Machine-learning estimates, not calculations

When B substituting for Hf paired with interstitial N in monoclinic HfO2 is calculated with surrogate HSE06 (remark: shallow levels aren't counted), the transition level above valence band (+4/+2) is 0.6 eV. We ran ML-predicted HSE06 on lithium substituting for silicon next to a manganese atom at an interstitial site in silicon and found that its charge-conserving binding energy for Li_Si(-1) + Mn_i(+2) → Li_Si–Mn_i(+1) is 2.18 eV. We ran surrogate HSE06 on As substituting for N adjacent to one Sn atom in place of a host Al atom in wurtzite AlN in P63mc and found that its binding energy (positive if they attract) (As_N(+1) + Sn_Al(+1) → As_N–Sn_Al(+2)) is -0.42 eV. We ran surrogate HSE06 on the Cu_Ga-Ni_i complex in zinc-blende GaAs in F-43m and found that its binding energy for E_F pinned at mid-gap is 0.57 eV. We ran surrogate HSE06 on Sr occupying one Ga site in the first coordination shell of the F_i defect in β-Ga2O3 in C2/m and found that its binding energy for E_F pinned at the conduction band's bottom is 0.36 eV. We ran surrogate HSE06 on Al on the Si site paired with Ca at a Si site in α-quartz SiO2 (remark: shallow levels aren't counted) and found that its 0/-1 thermodynamic level (from VBM) is 2.26 eV. We ran ML-predicted HSE06 on the Ge_Si-Y_Si complex in 3C-SiC and found that its binding energy (positive if they attract) (Fermi level at the valence band's top) is -0.03 eV. When Zn on W's site next to Zr on W's site in 2H-WSe2 is calculated with surrogate HSE06 (remark: shallow levels aren't counted), the energy of the 0/-1 transition above the valence band top is 0.14 eV. We ran ML-predicted HSE06 on the Mn interstitial next to Be on the La sublattice in rhombohedral LaAlO3 (remark: shallow levels aren't counted) and found that its transition level below conduction band (-2/-3) is 0.04 eV. We ran estimated r2SCAN on the Ag_Ge-V_Ge pair in the +2 charge state in germanium and found that its migration barrier is 1.07 eV. When vacancy-assisted Sb on C sites (with V_C) carrying total charge +1 in diamond is calculated with surrogate r2SCAN, the migration barrier is 10.72 eV. We ran ML-HSE06 on an As_In substitution next to molybdenum replacing an indium atom in zinc-blende InP in F-43m and found that its binding energy (Fermi level at the conduction band's bottom) is 0.3 eV.